Estimates, from a fitted model

For each compound: ML-estimated mean atomic volume [Å³]; ML-estimated total thermal conductivity [W m⁻¹ K⁻¹]; ML-estimated bulk modulus B [GPa]
Ca0.25Ba0.75O, 19.4 1.58 80
RbBa2Ni4F13, 13.9 2.01 59
AsP3O9, 12.8 2.44 31
Ti0.97Hf0.03SiRu, 14.2 7.1 210
MgSr2B3 (P63/mmc), 19.5 8.3 60
monoclinic Ir6Br2O11 (P21/m, No. 11), 12.9 17.0 160
Li3Fe2O4, 9.5 5.6 100
Nd2MgSnS6, 22 1.11 74
TaNb6Sn5, 19.5 5.8 140
Ge30H15IN9, 17.4 2.78 31
N0.91Cu1.09Zn11, 14.5 23.6 90
Rb2K2TeO5, 18.6 1.10 42
In4Si2S3O7, 15.0 2.79 90
Bi8SbInBr9, 35 0.344 21
Cs4TcAsO4, 26 0.83 24
Rb3Na0.95Li0.05V4H2O13, 15.6 1.32 29